{"compound": "hexagonal Ba2Sc6Te9", "space_group": "P-62m, no. 189", "method": "ML-r2SCAN", "permittivity at 633 nm (ε1)": 7.6}
{"compound": "ScHfRhPd", "space_group": "F-43m", "method": "ML-r2SCAN", "permittivity at 633 nm (ε1)": -4.6}